# Properties predicted by machine learning for materials that may not exist

[ML-r2SCAN with HSE06 band edges] Sr2AlN2F [Pnma, #62], N_Al, at the defect's most favorable μ limit (remark: further charges may be stable): energy of defect formation with the Fermi level at the gap centre = 5.02 eV
[ML-r2SCAN+rVV10, averaged at 300 K] Ca3Ti6Zn5PtO22 [C2/c]: mean hole effective mass m_h* = 4.1 m0
[ML-r2SCAN+rVV10] Li2MnSnTeSe3 [P-3m1, #164] (remark: without LO-TO splitting): highest phonon wavenumber at q = 0 (without LO–TO splitting) = 328 cm⁻¹
[ML-r2SCAN+U] MoSb2O6 [P-31m]: modulus of rigidity (G) = 67 GPa